Machine-learning estimates for possibly hypothetical materials

compound; theory; remark; hole barrier from the first layer into the second [eV]
β-Al0.5In0.5GaO3/β-AlGaO3 on β-Al0.75Ga1.25O3(001); an ML model of a dielectric-dependent hybrid with spin–orbit coupling; this method failed a lab check; 0.44
lead metagermanate/sodium antimonate heterojunction, (001) orientation, at the in-plane lattice constant of Ba₀.₅Sr₀.₅Zr₀.₇₅Sn₀.₂₅O₃; an ML model of a dielectric-dependent hybrid with spin–orbit coupling; this method failed a lab check; 1.20
sodium tantalate/Sr₀.₅Pb₀.₅Sn₀.₇₅Ti₀.₂₅O₃ heterojunction, (001) orientation, at the in-plane lattice constant of Sr₀.₅Pb₀.₅Sn₀.₇₅Ti₀.₂₅O₃; an ML model of a dielectric-dependent hybrid with spin–orbit coupling; this method failed a lab check; -0.70
lead metastannate/KTa₀.₅Sb₀.₅O₃ heterojunction, (001) orientation, at the in-plane lattice constant of PbSnO₃; an ML model of a dielectric-dependent hybrid with spin–orbit coupling; this method failed a lab check; 0.85
sodium antimonate/Sr₀.₅Pb₀.₅SnO₃ heterojunction, (001) orientation, at the in-plane lattice constant of SrTiO₃; an ML model of a dielectric-dependent hybrid with spin–orbit coupling; this method failed a lab check; -1.48
AgSbO3/LaScO3 on SrTiO3(001); an ML model of a dielectric-dependent hybrid with spin–orbit coupling; this method failed a lab check; 0.55
lead titanate/K₀.₅Ag₀.₅NbO₃ heterojunction, (001) orientation, at the in-plane lattice constant of KTa₀.₇₅Sb₀.₂₅O₃; an ML model of a dielectric-dependent hybrid with spin–orbit coupling; this method failed a lab check; 0.70
β-(In₀.₂₅Ga₀.₇₅)₂O₃/β-(Al₀.₇₅Ga₀.₂₅)₂O₃ heterojunction, (010) orientation, at the in-plane lattice constant of β-Al₀.₅In₀.₂₅Ga₁.₂₅O₃; an ML model of a dielectric-dependent hybrid with spin–orbit coupling; this method failed a lab check; 0.19
β-Al₁.₂₅In₀.₂₅Ga₀.₅O₃/β-Al₁.₂₅In₀.₅Ga₀.₂₅O₃ heterojunction, (010) orientation, at the in-plane lattice constant of β-Al₀.₇₅Ga₁.₂₅O₃; an ML model of a dielectric-dependent hybrid with spin–orbit coupling; this method failed a lab check; -0.02
barium titanate/lead metastannate heterojunction, (001) orientation, at the in-plane lattice constant of Sr₀.₅Pb₀.₅Sn₀.₇₅Ti₀.₂₅O₃; an ML model of a dielectric-dependent hybrid with spin–orbit coupling; this method failed a lab check; -0.26
silver niobate/potassium tantalate heterojunction, (001) orientation, at the in-plane lattice constant of LSAT; an ML model of a dielectric-dependent hybrid with spin–orbit coupling; this method failed a lab check; 1.22
BiGaO3/LaAl0.5Sc0.5O3 on SrTiO3(001); an ML model of a dielectric-dependent hybrid with spin–orbit coupling; this method failed a lab check; 1.05